Calculated results with some random noise added

{"compound": "monoclinic HfO2", "system": "La_Hf-Li_i associate", "method": "approximate HSE", "remark": "the host may rearrange around La_Hf(+2)", "association energy (Fermi level at the host's own trapped hole's level, isolated defects minus complex) [eV]": 0.28}
{"compound": "β-Ga2O3", "system": "Be_Ga-Ca_Ga associate", "method": "approximate HSE", "remark": "the host may rearrange around Be_Ga–Ca_Ga(+1)", "association energy (Be_Ga (q = +1) + Ca_Ga (q = 0) ⇌ (Be_Ga-Ca_Ga) (q = +1), isolated defects minus complex) [eV]": 1.48}
{"compound": "monoclinic ZrO2", "space_group": "P21/c", "system": "Si_Zr-Ti_Zr associate", "method": "approximate HSE", "remark": "the host may rearrange around Si_Zr–Ti_Zr(+2)", "association energy (Si_Zr (q = +1) + Ti_Zr (q = +1) ⇌ (Si_Zr-Ti_Zr) (q = +2), isolated defects minus complex) [eV]": 0.76}
{"compound": "4H-SiC", "space_group": "P63mc", "system": "Mg on Si's site next to Mg on Si's site", "method": "approximate HSE", "remark": "Mg_Si–Mg_Si can rearrange into a lower defect", "association energy (Mg_Si (q = 0) + Mg_Si (q = +1) ⇌ (Mg_Si-Mg_Si) (q = +1), isolated defects minus complex) [eV]": 0.33}